Estimates for ideal, clean interfaces

We ran ML-r²SCAN+rVV10 on the LaPb$_{3}$(110)/PrOI(001) interface (remark: this method failed a lab check: work of separation) and found that its ideal work of separation (W$_{sep}$) is 0.32 J/m2. We ran ML-r²SCAN+rVV10 on the YGe(010)/Mo(111) interface and found that its ideal work of separation (W$_{sep}$) is 3.08 J/m2. When the Pd$_{3}$Te$_{2}$(010)/Tc(0001) interface is calculated with ML-r²SCAN+rVV10, the ideal work of separation (W$_{sep}$) is 3.07 J/m2. We ran ML-r²SCAN+rVV10 on the Nb$_{3}$Ge(100)/BaGeF$_{6}$(10$\bar{1}$0) interface (remark: this method failed a lab check: work of separation) and found that its ideal work of separation (W$_{sep}$) is 1 J/m2. When P-6m2 TaN(10-10) on Fd-3m HfMo2(100) is calculated with ML-r²SCAN+rVV10, the ideal work of separation (W$_{sep}$) is 3.4 J/m2. We ran ML-r²SCAN+rVV10 on the NbIr(100)/Ti$_{3}$AlC(100) interface and found that its ideal work of separation (W$_{sep}$) is 5.23 J/m2. When the Hf$_{3}$Al$_{3}$C$_{5}$(0001)/SnF$_{4}$(001) interface is calculated with ML-r²SCAN+rVV10 (remark: this method failed a lab check: work of separation), the ideal work of separation (W$_{sep}$) is 3.81 J/m2. When the HgF$_{2}$(111)/Sr$_{3}$Ti$_{2}$O$_{7}$(001) interface is calculated with ML-r²SCAN+rVV10, the ideal work of separation (W$_{sep}$) is 0.95 J/m2. When Im-3m W(110) on R-3m LiCoO2(10-14) is calculated with ML-r²SCAN+rVV10 (remark: this method failed a lab check: work of separation), the ideal work of separation (W$_{sep}$) is 2.67 J/m2. We ran ML-r²SCAN+rVV10 on the Ta$_{2}$GaC(0001)/GdAlO$_{3}$(110) interface (remark: this method failed a lab check: work of separation) and found that its ideal work of separation (W$_{sep}$) is 2.13 J/m2. We ran ML-r²SCAN+rVV10 on the KH(100)/SnO$_{2}$(100) interface and found that its ideal work of separation (W$_{sep}$) is 0.61 J/m2. We ran ML-r²SCAN+rVV10 on Fm-3m TiN(100) on Pm-3m HoTl(110) and found that its ideal work of separation (W$_{sep}$) is 1.64 J/m2.